Estimates, from a fitted model

For each compound: ML-estimated bulk modulus [GPa]; ML-estimated Debye temperature [K]; ML-estimated hardness [GPa]; ML-estimated melting point T_m [kelvin]; ML-estimated shear modulus [GPa]
Bi2S0.0175Te1.7325Se1.19: 39.8, 170, 0.99, 892, 19.2
MnBr2O6: 21.5, 250, 2.75, 539, 15.8
IrI2.82Cl0.18: 23.0, 120, 1.56, 795, 11.8
TlNbRh2: 188, 240, 4.26, 1661, 65
OsS: 205, 330, 6.9, 1935, 86
Nb4Mg2O: 146, 350, 6.5, 1605, 68
Ni4Zn3TiP4O19: 121, 540, 7.7, 1487, 59
Ir3C: 353, 340, 9.7, 2112, 155
PbSnRb6Br12: 11.5, 120, 0.466, 744, 5.7
Sb4Te3Se3: 41.4, 180, 0.87, 892, 17.7
PdTiSb: 113, 250, 4.20, 1521, 38.5
Co4Ce3Ge6: 110, 330, 5.5, 1586, 58
NdAl2O4(OH): 146, 600, 10.6, 1631, 87
HfSbS: 96, 290, 4.23, 1730, 54
nickel pernitride (Pa-3): 227, 670, 16.7, 1308, 146
LiAs2: 34.4, 290, 2.87, 891, 21.1
Ba3Pd0.2Sn4.8: 34.1, 180, 1.94, 1185, 18.2
As0.6Si0.4: 45.5, 300, 5.1, 1117, 28.4
B0.9C0.1N0.67: 208, 1200, 35.7, 1813, 161
Mg2TiGeO6: 164, 680, 10.4, 1792, 95
KGeSeO5: 48.9, 360, 3.52, 1027, 28.7
ZrMoSb: 143, 350, 6.2, 2145, 83
CaMgAsF: 59, 400, 4.27, 1603, 36.9
caesium tribromide: 7.3, 99, 0.362, 516, 3.78
As2Ca3: 44.5, 300, 2.71, 1797, 24.8
Hf4Dy: 87, 220, 1.73, 2137, 43.5
Cr3P0.61S0.39: 154, 470, 9.0, 1605, 91
IrScSi: 180, 390, 9.7, 2299, 97
AlAg2SbS4: 37.4, 200, 1.61, 978, 14.3
SmYb: 21.1, 130, 0.352, 1155, 13.3
Imma CuVF7: 15.7, 270, 2.50, 556, 14.0
Li5Zn2Cl9: 30.0, 290, 0.85, 715, 14.9